Rough figures, taken from calculations and perturbed at random.

In this work, the migration energy for two-dimensional diffusion in the (0 0 1) plane for Cr migration by the interstitial mechanism in InGaAs2 (P-4m2, ordered zinc-blende, charge +1, unpaired electrons: 5) at the approximate hybrid DFT (HSE06) level is about 0.43 eV.
Next is the (S$_{Si}$–V$_{Si}$) defect complex in diamond cubic Si, where approximate hybrid DFT (HSE06) puts the binding energy E$_{b}$ (isolated defects minus complex) for neutral defects at about 3.30 eV.
With the approximate HSE06 + SOC functional, the ΔE$_{c}$ (GaAs relative to GaP) for gallium phosphide/gallium arsenide on a (001) AlAs$_{0.25}$P$_{0.75}$ substrate works out to about -0.1 eV.
We report the approximate hybrid DFT (HSE06) binding energy E$_{b}$ (isolated defects minus complex) for p-type limit, E$_{F}$ = E$_{v}$ for the (B$_{Ga}$–Be$_{i}$) defect complex in wurtzite GaN (P6$_{3}$mc, no. 186) as about 1.18 eV.
For reference, the approximate hybrid DFT (HSE06) E$_{mig}$ along [0 0 1] for Sb interstitial migration in tetragonal HfO$_{4}$Si (I4$_{1}$/amd, no. 141, zircon-type, singly negative) is 0.7 eV.
Note that the approximate r2SCAN+rVV10 with HSE06 band edges ΔE$_{c}$ (PbZrO$_{3}$ relative to AlInP$_{2}$) for lead zirconate (001)/AlInP$_{2}$(100) [zincblende (110)] is -1.2 eV.
The approximate r2SCAN+rVV10 with HSE06 band edges result for the ΔE$_{v}$ (WSSe relative to CdCl$_{2}$) of the 2D heterostructure cadmium chloride/WSSe (remark: this method failed a lab check: barrier for holes) is 4.01 eV.
What does approximate DFT (r2SCAN) give for the E(d = 4.53 Å) − E(nearest pair) for q = -2 (lowest found) of the (N$_{O}$–N$_{O}$) defect complex in zircon-type HfO$_{4}$Si? about -0.2 eV.
As for Ga for Si in plane 2 (site 4, with 1 Ti and 4 Si as neighbours) at a contact of amorphous Ti0.50Si0.50 on Si, sample 19, the change in n-type Schottky barrier height with approximate r2SCAN (VASP, relaxed) comes out at 0.4 eV.
For Tl in place of Ge or Si at the interface of Si0.75Ge0.25 on Si(001) (1.69×10¹⁴ per cm²) (remark: the alloy is an ordered stand-in), the segregation energy from bulk Si expected from approximate DFT (r2SCAN) is about -0.24 eV.
Within the approximate r2SCAN+rVV10 with HSE06 band edges approximation, the ΔE$_{v}$ (CdI$_{2}$ relative to phosphorene) for phosphorene on CdI2 (remark: this method failed a lab check: barrier for holes) takes the value -1.4 eV.
Here the unrelaxed work of separation for a crystalline HfNbC$_{2}$ electrode on a-Al$_{2}$O$_{3}$ (remark: a learned potential made the glass) is given by approximate DFT (r2SCAN) as about 1.47 J m⁻².
For cubic lead titanate (110)/Sr$_{3}$P$_{4}$(010), the ΔE$_{v}$ (PbTiO$_{3}$ relative to Sr$_{3}$P$_{4}$) expected from approximate r2SCAN+rVV10 with HSE06 band edges is about -2.6 eV.
With the approximate hybrid DFT (HSE06) functional, the binding energy E$_{b}$ (isolated defects minus complex) for Fermi level at the host's own trapped hole's level for F on O's site next to Si on Sc's site in cubic Sc2O3 (Ia-3) works out to about 0.2 eV.
Going by approximate r2SCAN+rVV10 with HSE06 band edges, the ΔE$_{v}$ (PtO$_{2}$ relative to CuCl) for platinum dioxide (110)/copper(I) chloride (110) should be 0.1 eV.
Here the binding energy E$_{b}$ (isolated defects minus complex) for Sr$_{La}$ (q = -1) + V$_{La}$ (q = -1) → (Sr$_{La}$-V$_{La}$) (q = -2) for the (Sr$_{La}$–V$_{La}$) defect complex in hexagonal La$_{2}$O$_{3}$ (P$\bar{3}$m1, no. 164) (remark: the host may rearrange around Sr_La–v_La(-2); the host may rearrange around v_La(-1)) is given by approximate DFT (r2SCAN) as 0.16 eV.
The approximate hybrid DFT (HSE06) value of the binding energy E$_{b}$ (isolated defects minus complex) for neutral defects for C on S's site next to Ta on Mo's site in 2H-MoS2 (P63/mmc) is about -0.04 eV.
The binding energy E$_{b}$ (isolated defects minus complex) for neutral defects for the (Cl$_{Se}$–V$_{Se}$) defect complex in 2H-Se$_{2}$W, according to approximate hybrid DFT (HSE06), is about 0.71 eV.
